ML estimates for materials that may not exist:

When the trigonal Hf₄OsK₄O₁₂(011̄2) surface in P3̄m1, #164 is calculated with ML-DFT-r2SCAN, the E_surf is 1.03 J/m2.